ML-r²SCAN gives Fe2Ni3Sn5 (Ibam) an elastic shear modulus of 49 GPa. ML-r²SCAN predicts that Cu3Hf8Lu2Ca3SrTe6 (I4/mmm, no. 139) has an elastic shear modulus of 37.3 GPa. ML-r2SCAN+U predicts that Cu2Mn2CeSeF19 (P21, no. 4) has an elastic shear modulus of 20.1 GPa. ML-r²SCAN gives SnDyLu3Ge3O13 (P63) an elastic shear modulus of 53 GPa.